Hf2In (P31) by ML-DFT (r2SCAN) -> predicted band-gap energy 0.00 eV
gallium-antimony-selenium glass (9 at.% Ga, 55 at.% Sb and 36 at.% Se) by ML-hybrid DFT (HSE06) (remark: a learned potential made the glass) -> predicted Eg (without band tails) 1.39 eV